Approximate values from a learned model for possibly hypothetical materials

RbNaV2O6 (C2/c, No. 15) | ML-r2SCAN | B_0: 33.5 GPa
Mg8Zn9Ag16 (Cm, No. 8) | ML-r2SCAN | B_0: 84 GPa
Mg4HfNb3N8 (R-3m, No. 166) | ML-r2SCAN | B_0: 222 GPa
WGeSe3 (Pnma, No. 62) | ML-r2SCAN+rVV10 | B_0: 37.0 GPa